Q: What does ML-DFT-r2SCAN give for Ca4P6N12S (I-43m) (temperature: 300)?
A: The isotopically pure average lattice thermal conductivity at room temperature (r2SCAN, BTE) is 4.8 W/m·K.